Surrogate-model predictions

1. Co2Al9 (001) (P21/c)/Tc (10-10) (P63/mmc) interface: surrogate r2SCAN+rVV10 work of separation 4.3 J/m²
2. Tl (0001) (P63/mmc)/Ti2O3 (11-20) (R-3c) interface: surrogate r2SCAN+rVV10 work of separation 0.6 J/m²
3. Mo3B2 (201) (P4/mbm)/RbN3 (112) (I4/mcm) interface: surrogate r2SCAN+rVV10 (remark: this method failed a lab check: work of separation) work of separation 0.9 J/m²
4. P63/mmc Pt2Si3(0001) on P4/nmm LaOF(101): surrogate r2SCAN+rVV10 (remark: this method failed a lab check: work of separation) work of separation 1.5 J/m²
5. Pm-3m Sc3InN(110) on R-3m KNdTe2(10-14): surrogate r2SCAN+rVV10 (remark: this method failed a lab check: work of separation) work of separation 1 J/m²
6. NdCd (110) (Pm-3m)/ThSe (100) (Fm-3m) interface: surrogate r2SCAN+rVV10 work of separation 1.3 J/m²
7. PdGe (111) (Pnma)/HfC (100) (Fm-3m) interface: surrogate r2SCAN+rVV10 work of separation 1.9 J/m²
8. BeS (110) (F-43m)/KH (110) (Fm-3m) interface: surrogate r2SCAN+rVV10 work of separation 0.4 J/m²
9. LuMg (110) (Pm-3m)/Nb5Ge3 (101) (I4/mcm) interface: surrogate r2SCAN+rVV10 work of separation 3.1 J/m²
10. P63/mmc YCuO2(11-20) on F-43m InP(100): surrogate r2SCAN+rVV10 work of separation 1.3 J/m²
11. Y5Ge3 (10-10) (P63/mcm)/RbH (100) (Fm-3m) interface: surrogate r2SCAN+rVV10 (remark: this method failed a lab check: work of separation) work of separation 0.9 J/m²
12. C2/m Ni3Sn4(100) on R-3m CaCN2(11-20): surrogate r2SCAN+rVV10 (remark: this method failed a lab check: work of separation) work of separation 1.1 J/m²